Surrogate-model predictions

At the ML-predicted r²SCAN+rVV10 level, cubic NiAl(110) on a TaN(10-10) [P-6m2] substrate shows a W_sep of 1.98 J/m^2.
At the ML-predicted r²SCAN+rVV10 level, Cmcm Pd3S(110) on P42/mnm FeGa3(101) (remark: this method failed a lab check: work of separation) shows a W_sep of 3.58 J/m^2.
According to ML-predicted r²SCAN+rVV10, cubic ZrB12(100) on a cubic ZrN(100) substrate has a W_sep of 2.75 J/m^2.
According to ML-predicted r²SCAN+rVV10, monoclinic Nb2Se3(10-1) on a cubic Ge(110) substrate (remark: this method failed a lab check: work of separation) has a W_sep of 0.88 J/m^2.